## Mn (I-43m, no. 217), Ir in dilute solid solution
ML-r2SCAN results
solution energy E_sol (elemental solute reference): -1.19 eV

## amorphous Se-Ge-Sb (25 at.% Ge and 11 at.% Sb, balance Se)
ML-r²SCAN+D3 results
remark: a learned potential made the glass
formation energy E_f: -0.18 eV per atom

## Al2CdP4Sn (I-4, no. 82)
ML-r2SCAN results
E_f: -0.43 eV per atom

## amorphous Se-Te-Sb-Ge (27 at.% Te, 22 at.% Sb and 15 at.% Ge, balance Se)
ML-r²SCAN with HSE06's shift results
remark: a learned potential made the glass; this method failed a lab check
estimated Tauc bandgap Eg: 1.04 eV

## C12H17NO2Cr4 (P-1)
ML-r²SCAN+rVV10 results
effective mass of electrons: 13.1 m_0

## Be4MgSe5(11-20) (P3m1, no. 156)
ML-r²SCAN+rVV10 results
surface energy: 0.56 J/m2

## LaGa0.5Sc0.5O3/K0.5Ag0.5NbO3 interface (substrate: SrTiO3(001))
an ML model of a dielectric-dependent hybrid with spin–orbit coupling results
remark: this method failed a lab check
valence band offset Ev(LaGa0.5Sc0.5O3) − Ev(K0.5Ag0.5NbO3): -0.56 eV

## NaO6RbTa2 (Fm-3m, no. 225), native oxygen interstitial, in the growth that favours it most
ML-r²SCAN with HSE06 band edges results
remark: further charges may be stable
formation energy with the Fermi level at midgap: 2.76 eV